These calculated values have been blurred a little, so none is exact.

If approximate HSE is used for diffusion of the Sn_C-V_C complex in diamond-cubic carbon (#227, 2- charge state) (remark: r2SCAN's barrier changed by -0.90 eV from the smaller supercell to the larger, so it may not be converged in the cell's size), the resulting migration barrier (in all three dimensions) is 10.02 eV.
Here the migration barrier (along [0 1 0]) for Br_i migration in β-gallium sesquioxide (#12, 1- charge state) (remark: In r2SCAN a form with the displaced host atom further from the guest, or the host further rearranged, lies up to 0.2 eV below the lowest compact form) is given by approximate r²SCAN as about 1.01 eV.
Here the migration barrier (in all three dimensions) for Ag_i migration in zinc-blende ZnSe (#216, 1+ charge state) is given by approximate HSE as 0.53 eV.
For the migration barrier (along [0 0 1]) for In_i migration in zircon-type ZrSiO4 (#141, 3+ charge state), the approximate r²SCAN value is 0.2 eV.
Question: For Mg migration by the interstitial mechanism in CaF2 (Fm-3m, fluorite-type, charge +2), what is the migration barrier (in all three dimensions) in approximate r²SCAN? Answer: 1.92 eV.
Note on Y migration by the vacancy mechanism in Al2O3 (C2/m, θ-phase, on Al's site, paired with a vacancy of Al, charge -3): migration barrier (along [0 1 0]) with approximate HSE is 2.94 eV.
Using approximate HSE, we find that the migration barrier (within the (0 0 1) plane) for Ru migration by the interstitial mechanism in BeO (P63mc, wurtzite, charge +1, unpaired electrons: 1) is 1.20 eV.
[approximate HSE] The migration barrier (within the (0 0 1) plane) for P_i migration in bulk 2H-tungsten(IV) selenide (#194, 1+ charge state) (remark: r2SCAN's barrier changed by +0.12 eV from the smaller supercell to the larger, so it may not be converged in the cell's size; At the lowest form or the saddle a carrier is only weakly bound, and spreads over much of the supercell) is about 1.66 eV.
At the approximate r²SCAN level, the migration barrier (in all three dimensions) for Zn_i migration in zinc-blende gallium monoarsenide (#216, 2+ charge state) is 0.08 eV.
